1. a-Ca0.7In0.3O0.99N0.11/GaN: ML-r2SCAN with hybrid band edges (remark: a learned potential made the glass; this method failed a lab check) electron barrier -0.27 eV
2. Zr3Nb25Al2Ru30 (P1): ML-r2SCAN meta-GGA bulk modulus 239 GPa
3. Al7BN8 (Cm), Eu_{Al}: ML-r2SCAN with HSE06 band edges (remark: further charges may be stable) transition level above valence band (0/-1) 2.93 eV
4. InIr2O6 (P321), (10-10) surface: ML-RPBE adsorption energy of H by RPBE -1.20 eV